Approximate values from a learned model for possibly hypothetical materials:

Q: What does ML-r2SCAN meta-GGA give for the neutral point defect V_O in orthorhombic magnesium selenate (Cmcm) (in the oxygen-rich limit)?
A: The E_form is 1.40 eV.

Q: What does ML-r2SCAN meta-GGA give for the neutral point defect V_Hf in cubic ordered RaHf0.5Ti0.5O3 (Fm-3m) (in the hafnium-rich limit)?
A: The E_form is 15.29 eV.

Task: estimate the ML-r2SCAN meta-GGA result for the neutral point defect v_V in orthorhombic SbV5 (Cmmm) (in the vanadium-rich limit).
Answer: E_form 1.46 eV

Q: What does ML-r2SCAN+rVV10 give for the neutral point defect V_S in tetragonal HgK2S4Sn (I-42m) (in the sulfur-rich limit)?
A: The E_form is 1.63 eV.

Task: estimate the ML-r2SCAN+rVV10 result for the neutral point defect V_Se in trigonal Bi2Ga2Se5 (P-3m1) (in the selenium-rich limit).
Answer: E_form 1.53 eV

Task: estimate the ML-r2SCAN meta-GGA result for the neutral point defect V_Mg in orthorhombic Co2Mg3Mo3 (Cmcm) (in the magnesium-rich limit).
Answer: E_form 1.51 eV

Q: What does ML-r2SCAN meta-GGA give for the neutral point defect V_O in trigonal tin(IV) oxide (P3221) (in the oxygen-rich limit)?
A: The E_form is 2.65 eV.

Q: What does ML-r2SCAN+rVV10 give for the neutral point defect V_As in triclinic AlAs7CuS23Sc7 (P1) (in the arsenic-rich limit)?
A: The E_form is 0.94 eV.